Estimated by a model fitted to DFT

We ran surrogate r²SCAN+rVV10 on P21/c MoO2(10-1) on R-3m PdCoO2(0001) and found that its ideal work of separation is 2.7 J m-2.
When TiSi₂ (001) (Fddd) on a rhombohedral CuAlO₂ (112̄0) substrate is calculated with surrogate r²SCAN+rVV10 (remark: this method failed a lab check: work of separation), the ideal work of separation is 1.4 J m-2.
We ran surrogate r²SCAN+rVV10 on K (110) on Li₃PO₄ (110) (remark: this method failed a lab check: a work of adhesion's change between two substrates) and found that its ideal work of separation is 0.4 J m-2.
We ran surrogate r²SCAN+rVV10 on Fm-3m Ag(100) on Pm-3m ScPt3(110) and found that its ideal work of separation is 3.2 J m-2.